# A fitted model's guesses for known or invented materials

orthorhombic GdLa2O4Te (space group #57), temp. 300 K; ML-r2SCAN; median speed (heat carriers): 2.09 km/s